Machine-learning estimates, not calculations

According to ML-estimated r²SCAN+rVV10, Ca(001) on B-ended W2B(001) (CuAl2 structure) (remark: this method has passed no lab check, and failed one on pairs that react) has an interface separation energy of 2.4 J/m^2. At the ML-estimated r²SCAN+rVV10 level, cubic TiN (100) grown on tetragonal TaP (001) shows a work of separation per unit area of 2.9 J/m^2. At the ML-estimated r²SCAN+rVV10 level, Cmcm VB(010) on Fm-3m NdSe(100) shows a work of separation per unit area of 2.8 J/m^2. At the ML-estimated r²SCAN+rVV10 level, fcc Ac (111) grown on CsCl-type NdCd (100) shows a work of separation per unit area of 1.7 J/m^2. At the ML-estimated r²SCAN+rVV10 level, cubic TiRu (110) grown on tetragonal NbP (001) shows a work of separation per unit area of 4.4 J/m^2. According to ML-estimated r²SCAN+rVV10, Pm-3m LaMg(110) on Fm-3m KH(110) (remark: this method failed a lab check: work of separation) has a work of separation per unit area of 0.9 J/m^2. According to ML-estimated r²SCAN+rVV10, B2 ErMg (100) grown on rock-salt MgO (100) (remark: this method failed a lab check: work of separation) has a work of separation per unit area of 0.9 J/m^2. According to ML-estimated r²SCAN+rVV10, orthorhombic V₃B₄ (001) grown on cubic Fe (110) has a work of separation per unit area of 5.1 J/m^2.